# Predictions of a model fitted to DFT

[ML-r2SCAN+rVV10 shifted to the HSE06 gap] Y2GdNa3Te6 (Pnma): onset of direct absorption at 10 per μm = 2.8 eV
[ML-r2SCAN+rVV10 shifted to the HSE06 gap] InTeO3F (P21/c): onset of direct absorption at 10 per μm = 5.2 eV